Estimated by a model fitted to DFT

| Formula | Theory | Remark | Work of separation [J/m²] |
|---|---|---|---|
| Zn(0001) coating on thortveitite-type Y₂Si₂O₇(111) | ML-predicted r²SCAN+rVV10 | this method failed a lab check: a work of adhesion's change between two substrates | 0.6 |
| Al(111) on Ta-ended TaB2(0001) (aluminium diboride structure) | ML-predicted r²SCAN+rVV10 | this method has passed no lab check, and failed one on pairs that react | 4.1 |
| Cmcm DyCl3(010) on F-43m CdS(110) | ML-predicted r²SCAN+rVV10 | - | 0.2 |
| TiAl(101)/CuAu₃(110) | ML-predicted r²SCAN+rVV10 | - | 3.2 |
| Pd(100)/IrF₃(101̄1) | ML-predicted r²SCAN+rVV10 | this method failed a lab check: work of separation | 1.8 |
| ThNi₂(101̄1)/Pt(100) | ML-predicted r²SCAN+rVV10 | - | 4.7 |
| PbTi₃O₇(100)/K₂Se₃(100) | ML-predicted r²SCAN+rVV10 | - | 0.6 |
| Ir₃Si₄(100)/ZnAl₂O₄(100) | ML-predicted r²SCAN+rVV10 | this method failed a lab check: work of separation | 2.5 |
| P63/mmc V2AlC(0001) on Fd-3m ZrW2(111) | ML-predicted r²SCAN+rVV10 | - | 5.5 |
| hexagonal YSi₂(101̄0)/Rh(110) | ML-predicted r²SCAN+rVV10 | - | 4.9 |
| Sn₂S₃(101)/Ca₂PI(0001) | ML-predicted r²SCAN+rVV10 | - | 0.2 |
| PrOI(001)/RbAgO(110) | ML-predicted r²SCAN+rVV10 | - | 0.2 |
| YGe₃(010)/CuAlSe₂(110) | ML-predicted r²SCAN+rVV10 | this method failed a lab check: work of separation | 1.4 |
| Cu(100)/AuSn(101̄0) | ML-predicted r²SCAN+rVV10 | - | 2.1 |
| P-3m1 Sc2C(0001) on Pnma TiB(101) | ML-predicted r²SCAN+rVV10 | - | 3.4 |
| C2/c Pd5B2(100) on Cmcm Nb2B3(010) | ML-predicted r²SCAN+rVV10 | - | 4.1 |
| La(001) on NbB(111) (CrB structure) | ML-predicted r²SCAN+rVV10 | this method has passed no lab check, and failed one on pairs that react | 2.9 |
| Cr₃C₂(001)/AgAlSe₂(101) | ML-predicted r²SCAN+rVV10 | this method failed a lab check: work of separation | 2.1 |
| I4/mmm SrGa4(101) on P-6m2 WC(10-11) | ML-predicted r²SCAN+rVV10 | - | 2.9 |
| hexagonal BN(0001)/MgAl₂C₂(0001) | ML-predicted r²SCAN+rVV10 | - | 0.3 |
| Mn₃Ga(001)/Li(100) | ML-predicted r²SCAN+rVV10 | - | 1.9 |
| KBrO₃(112̄0)/KAuO₂(010) | ML-predicted r²SCAN+rVV10 | - | 0.3 |
| Co₂MnSn(110)/Ba₃MgNb₂O₉(011̄1) | ML-predicted r²SCAN+rVV10 | this method failed a lab check: work of separation | 1.7 |
| XeIF₇(001)/BaTiF₆(101̄0) | ML-predicted r²SCAN+rVV10 | - | 0.2 |
| Au(111)/LaMg₃(100) | ML-predicted r²SCAN+rVV10 | - | 2.8 |
| NbP(001)/PtGe(101) | ML-predicted r²SCAN+rVV10 | - | 3.7 |
| Dy(0001)/LiI(100) | ML-predicted r²SCAN+rVV10 | this method failed a lab check: work of separation | 0.5 |
| TaSb₂(201̄)/BaGeO₃(001) | ML-predicted r²SCAN+rVV10 | this method failed a lab check: work of separation | 0.4 |
| Fm-3m DyH2(111) on P213 CoSi(111) | ML-predicted r²SCAN+rVV10 | - | 3.1 |
| cubic ZrO₂(111)/NbBO₄(100) | ML-predicted r²SCAN+rVV10 | - | 1.4 |
| Fm-3m ScSb(100) on C2/m Pt3Si(11-1) | ML-predicted r²SCAN+rVV10 | - | 2.2 |
| Fm-3m VH2(111) on P-6m2 GaSe(0001) | ML-predicted r²SCAN+rVV10 | this method failed a lab check: work of separation | 0.2 |